| compound | space group | theory | remark | result |
|---|---|---|---|---|
| Hg3AsS4Cl | P6_3mc, No. 186 | ML-DFT-r2SCAN | - | hole eff. mass 1.86 m_e |
| amorphous Ga-Sc-O-N (cation ratio Ga:Sc = 56:44, N/(N+O) = 0.34) | - | ML-DFT-r2SCAN | a learned potential made the glass | estimated E_gap (incl. tail states) 2.71 eV |